Values estimated by a neural network for known or invented materials (not first-principles results):

arsenic anhydride (As<sub>2</sub>O<sub>5</sub>) (space group No. 225)
functional: ML-r2SCAN meta-GGA
birefringence: 0.004

AuAgTe (space group P21/c)
functional: ML-r2SCAN + spin-orbit coupling
conduction spin splitting coefficient α: 0.0000 eV Å

AlAs<sub>4</sub>CuGeSi (space group No. 82)
functional: ML-HSE06 hybrid DFT
estimated band gap with spin-orbit coupling: 0.96 eV

Cd<sub>4</sub>CuO<sub>5</sub> (space group No. 160), 300 K
functional: ML-r2SCAN meta-GGA
four phonon percent of heat carrying phonons scattering: 17.8

CuGa<sub>4</sub>Sc<sub>5</sub> (space group No. 123)
functional: ML-r2SCAN meta-GGA
daylight through a 10 nm film: 21.1 %

Ta2V3Cu (space group R-3m)
functional: ML-r2SCAN meta-GGA
interband ε2 (1.5 eV): 34.0

Gd3UO4Br4 (space group Amm2)
functional: ML-r2SCAN+rVV10
distance to the next valence band of its spin: 0.033 eV

PdSnSe4 (space group C2/m)
functional: ML-r2SCAN+rVV10
gap slope with pressure: -155 meV/GPa

Ca<sub>2</sub>Hf<sub>7</sub>O<sub>16</sub> (space group No. 148), Yb<sub>Ca</sub>, growth conditions most conducive to defect formation
functional: ML-r2SCAN with HSE06 band edges
remark: further charges may be stable
formation energy with Fermi level at valence band top (charge +1): -3.00 eV

Ir<sub>3</sub>Te<sub>3</sub>V<sub>2</sub> (space group No. 26)
functional: ML-r2SCAN meta-GGA
absorption of a small sphere in water (700 to 1350 nm): 3.05 μm²/μm³

Rb4BaI6 (space group R-3c)
functional: ML-r2SCAN+rVV10
estimated least direct gap with spin-orbit coupling: 4.13 eV

NiY<sub>5</sub>Zn<sub>4</sub> (space group No. 123)
functional: ML-r2SCAN meta-GGA
least unscreened plasma energy over polarisations: 3.26 eV